Source of all values: a machine-learned model estimating the named method's output, not calculations or measurements. Some random noise has been added.

The value we adopt for the estimated r2SCAN dopant segregation energy (positive if the dopant prefers the semiconductor interior to every interface site) of the Rh2Si/Si(111) interface with one Sc atom in an interstitial position (remark: an idealized interface) is -3.6 eV.
We consider Cl at a site normally held by O immediately neighbouring C substituting for O in ZrO2 (remark: all defects neutral), for which the estimated HSE06 defect-pair binding energy is 3.2 eV.
For the nearest-neighbour pair of an extra Pd atom between lattice sites and an interstitial Sc atom in SiC (F-43m), the pair stabilization energy (energy saved by combining two neutral defects into a neutral complex) expected from estimated HSE06 is 3.2 eV.
The estimated r2SCAN prediction for the interfacial dopant segregation energy of a single Cr interstitial where Be5Au meets Si(001) (remark: an idealized interface) is -0.84 eV.
